Task: estimate the ML-r²SCAN result for V3Os [Fm-3m].
Answer: bare Drude plasma energy 5.77 eV

Q: What does ML-r²SCAN give for Ca2In7Si [P-4m2]?
A: The bare Drude plasma energy is 4.41 eV.

Task: estimate the ML-r²SCAN result for Cd5Ir3 [I4/mcm].
Answer: bare Drude plasma energy 3.20 eV

Task: estimate the ML-r²SCAN result for Sc3TiC4 [Immm].
Answer: bare Drude plasma energy 3.26 eV

Q: What does ML-r²SCAN give for Nb12IrIn3 [Pmmm]?
A: The bare Drude plasma energy is 2.71 eV.

Q: What does ML-r²SCAN give for CaHoCuSi4NiAu [P4_2/nnm]?
A: The bare Drude plasma energy is 4.29 eV.

Q: What does ML-r²SCAN give for Sc2MgAg4Al [R-3m]?
A: The bare Drude plasma energy is 4.49 eV.

Task: estimate the ML-r²SCAN result for Mg2Zn4Cd3Ge [P-4m2].
Answer: bare Drude plasma energy 6.37 eV

Q: What does ML-r²SCAN give for SrY2Al9 [R-3m]?
A: The bare Drude plasma energy is 3.68 eV.

Task: estimate the ML-r²SCAN result for DyNi2BPt3 [P4/mmm].
Answer: bare Drude plasma energy 3.48 eV

Task: estimate the ML-r²SCAN result for ZrAu6Zn [C2/m].
Answer: bare Drude plasma energy 4.12 eV

Q: What does ML-r²SCAN give for BaIn2Ag2 [P-1]?
A: The bare Drude plasma energy is 3.87 eV.

Task: estimate the ML-r²SCAN result for InMn5Zn6 [Immm].
Answer: bare Drude plasma energy 4.22 eV

Q: What does ML-r²SCAN give for Sc3W2Rh18 [Fd-3m]?
A: The bare Drude plasma energy is 5.02 eV.

Q: What does ML-r²SCAN+rVV10 give for NiTeS [C2/m]?
A: The bare Drude plasma energy is 3.36 eV.

Q: What does ML-r²SCAN give for CaPd4Ga2Al [R-3m]?
A: The bare Drude plasma energy is 6.15 eV.

Q: What does ML-r²SCAN give for Ga5Al [P2_1/m]?
A: The bare Drude plasma energy is 8.84 eV.

Q: What does ML-r²SCAN give for Ti4MnN3 [P2/c]?
A: The bare Drude plasma energy is 2.62 eV.

Task: estimate the ML-r²SCAN result for Al3Fe8Co15 [P4/mmm].
Answer: bare Drude plasma energy 5.65 eV

Task: estimate the ML-r²SCAN result for EuBi3 [Pm-3m].
Answer: bare Drude plasma energy 4.55 eV

Q: What does ML-r²SCAN give for Y4Ni2Au5 [P2/m]?
A: The bare Drude plasma energy is 3.93 eV.

Q: What does ML-r²SCAN give for Ni4Au3S [I4/mmm]?
A: The bare Drude plasma energy is 3.77 eV.

Q: What does ML-r²SCAN give for Sc3Mg2Al [C2/m]?
A: The bare Drude plasma energy is 2.75 eV.

Task: estimate the ML-r²SCAN result for WAg2 [Pnma].
Answer: bare Drude plasma energy 4.71 eV